# Output of a DFT surrogate for materials that may not exist

ML-r2SCAN+rVV10 run on W₂MoTe₂Se₄ (space group P-6m2) finished: hole effective mass in the ab plane = 0.62 mₑ
ML-DFT-r2SCAN run on KAlAsH (space group P6₃mc) finished: hole effective mass in the ab plane = 0.65 mₑ
ML-r2SCAN+rVV10 run on NaSrGdCl₆ (space group P-31c) finished: hole effective mass in the ab plane = 7.0 mₑ
ML-r2SCAN+rVV10 run on K4BiSbCl12 (space group I41/amd) finished: hole effective mass in the ab plane = 2.50 mₑ
ML-r2SCAN+rVV10 run on CsGdAl₂Br₈ (space group R-3) finished: hole effective mass in the ab plane = 9.2 mₑ
ML-DFT-r2SCAN run on LiMg2GaS4 (space group I-42m) finished: hole effective mass in the ab plane = 1.72 mₑ
ML-DFT-r2SCAN run on lithium bifluoride (space group I4/mcm) finished: hole effective mass in the ab plane = 4.4 mₑ
ML-DFT-r2SCAN run on Ca₂SrV₂O₈ (space group R-3m) finished: hole effective mass in the ab plane = 2.38 mₑ
ML-DFT-r2SCAN run on LiCu2TaS4 (space group P-42m) finished: hole effective mass in the ab plane = 1.14 mₑ
ML-DFT-r2SCAN run on K₂BaBe₂H₈ (space group R-3m) finished: hole effective mass in the ab plane = 2.54 mₑ
ML-r2SCAN+rVV10 run on K₂SnI₂Br₄ (space group I4/m) finished: hole effective mass in the ab plane = 2.25 mₑ
ML-DFT-r2SCAN run on KAl₂SbO₆ (space group I4/mmm) finished: hole effective mass in the ab plane = 2.10 mₑ
ML-DFT-r2SCAN run on CaHf2O3(TeO3) (space group R3) finished: hole effective mass in the ab plane = 2.25 mₑ
ML-DFT-r2SCAN run on SrZnF₄ (space group I4₁/a) finished: hole effective mass in the ab plane = 9.3 mₑ
ML-DFT-r2SCAN run on LaScN₂ (space group P4/mmm) finished: hole effective mass in the ab plane = 0.63 mₑ
ML-r2SCAN+rVV10 run on Sr₅Sb₃F (space group I4/mcm) finished: hole effective mass in the ab plane = 0.34 mₑ
ML-r2SCAN+U run on Mn₂CoAg₂F₁₀ (space group P-31c) finished: hole effective mass in the ab plane = 6.6 mₑ
ML-r2SCAN+rVV10 run on potassium hexabromoselenate (space group I4mm) finished: hole effective mass in the ab plane = 1.77 mₑ
ML-DFT-r2SCAN run on AlTeBO6 (space group P312) finished: hole effective mass in the ab plane = 5.7 mₑ
ML-r2SCAN+rVV10 run on KAg₃Br₄ (space group I-42m) finished: hole effective mass in the ab plane = 0.80 mₑ
ML-r2SCAN+rVV10 run on Ca3YIn2Br11 (space group I41md) finished: hole effective mass in the ab plane = 2.72 mₑ
ML-r2SCAN+rVV10 run on K₂LiRuCl₆ (space group P-3m1) finished: hole effective mass in the ab plane = 5.2 mₑ
ML-DFT-r2SCAN run on Fr₃CeAl₂O₆ (space group P-3m1) finished: hole effective mass in the ab plane = 25.0 mₑ
ML-DFT-r2SCAN run on BaSrTeWO₈ (space group P-62m) finished: hole effective mass in the ab plane = 3.9 mₑ
ML-r2SCAN+rVV10 run on KTlCaBr₆ (space group P-31c) finished: hole effective mass in the ab plane = 9.7 mₑ
ML-r2SCAN+U run on Zn₁₅Cr₃Co₆BiAs₄O₃₆ (space group R32) finished: hole effective mass in the ab plane = 8.0 mₑ
ML-DFT-r2SCAN run on KCd₂AlO₄ (space group I-42m) finished: hole effective mass in the ab plane = 1.94 mₑ
ML-r2SCAN+U run on CsHg2Co2F11 (space group I-4m2) finished: hole effective mass in the ab plane = 6.0 mₑ
ML-DFT-r2SCAN run on LaSmCS2N2 (space group P-4) finished: hole effective mass in the ab plane = 1.97 mₑ
ML-DFT-r2SCAN run on RbKMgO₂ (space group I4mm) finished: hole effective mass in the ab plane = 3.2 mₑ
ML-DFT-r2SCAN run on Rb2CO3 (space group P63/mmc) finished: hole effective mass in the ab plane = 3.6 mₑ
ML-r2SCAN+rVV10 run on K₃Li₄BiTe₁₀As₄ (space group P-3m1) finished: hole effective mass in the ab plane = 0.48 mₑ